Estimated by a model fitted to DFT

With ML-predicted r2SCAN+rVV10, we obtain for P-3m1 Ni2In3(10-10) on Pmmn TaNi3(001) an ideal work of separation of 3.79 J/m².
With ML-predicted r2SCAN+rVV10, we obtain for Nb₃B₄ (001) (Immm) on NiSi₂ (111) (Fm3̄m) an ideal work of separation of 3.97 J/m².
Calculations on W (100) (Pm3̄n) on W₂C (111) (Pbcn) with ML-predicted r2SCAN+rVV10 yield an ideal work of separation of 5.58 J/m².
With ML-predicted r2SCAN+rVV10, we obtain for I-4 Ni3P(100) on I4/mcm Ir3Si(110) an ideal work of separation of 4.11 J/m².